Machine-learning estimates, not calculations

Ga2O3 (C2/m), Lu migration by the vacancy mechanism, β-phase, on Ga's site, paired with a vacancy of Ga, charge -3 / surrogate HSE06 / kinetic barrier to long-range diffusion 2.18 eV
wurtzite GaN, nearest-neighbor pair of interstitial Ga and a Be_i interstitial / ML-HSE06 / binding energy of the neutral pair 0.7 eV
C (Fd-3m), Ga at a site normally held by C as a nearest neighbour of the F_i defect / surrogate HSE06 (remark: shallow levels aren't counted) / 0/-1 transition level relative to the CBM (downward) 3.69 eV
orthorhombic Si2N2O, complex of S on the N site and Sr in place of one Si atom / ML-estimated HSE06 (remark: shallow levels aren't counted) / thermodynamic 0/-1 level above the valence band 2.04 eV
monoclinic ZrO2, extra, interstitial O atom beside Fe substituting for Zr / surrogate HSE06 (remark: shallow levels aren't counted) / -3/-4 level, VBM-referenced 3.69 eV
zircon-type HfSiO4, Ta on Si's site next to a vacancy of O / estimated HSE06 / binding energy (positive if they attract) (between neutral defects) 1.71 eV
bixbyite In2O3, one K atom in an interstitial position immediately neighbouring the As-on-In substitution / ML-predicted HSE06 (remark: shallow levels aren't counted) / thermodynamic +3/+1 level above the valence band 1.89 eV
Cu2O (Pn-3m), C_Cu-V_Cu complex / ML-predicted HSE06 (remark: shallow levels aren't counted) / transition level for +1/0 relative to the VBM 0.04 eV
monoclinic HfO2, In replacing a Hf atom next to an extra, interstitial O atom / ML-predicted HSE06 (remark: shallow levels aren't counted) / transition level above valence band (-1/-3) 2.7 eV
diamond-cubic Ge (Fd-3m), Al on Ge's site next to In on Ge's site / surrogate HSE06 / neutral binding energy -0.12 eV
4H-SiC, nearest-neighbour pair of a single Cl atom replacing C and Sc occupying one C site / surrogate HSE06 / binding energy (positive if they attract) (Cl_C(+3) + Sc_C(0) → Cl_C–Sc_C(+3)) 0.61 eV
alpha-quartz SiO₂ (P3₂21), selenium at the oxygen position next to a vanadium interstitial defect / surrogate DFT-HSE06 / binding energy (positive if they attract) (Fermi level at mid-gap) 0.42 eV
β-Si3N4, Na on the Si site beside C at a N site / ML-predicted HSE06 / binding energy of the complex formed via C_N(+1) + Na_Si(+1) → C_N–Na_Si(+2) 3.08 eV
diamond cubic Si (Fd-3m), Si at an interstitial site directly beside an interstitial Li atom / estimated HSE06 / equilibrium binding energy at mid-gap 0.48 eV
wurtzite ZnO (P63mc), one Li atom in an interstitial position immediately neighbouring an interstitial Fe atom / ML-predicted HSE06 (remark: shallow levels aren't counted) / +3/+2 level below the conduction band minimum 1.65 eV
rock-salt MgO, extra, interstitial Co atom beside Be substituting for Mg / ML-estimated HSE06 / binding energy (positive if they attract) (Be_Mg(0) + Co_i(+2) → Be_Mg–Co_i(+2)) 0.91 eV